Learned estimates of DFT results for materials that may not exist:

We ran ML-r2SCAN on a dilute Ga solute in Sn (No. 141) and found that its enthalpy of dissolution of the solute from its elemental form is 0.26 eV.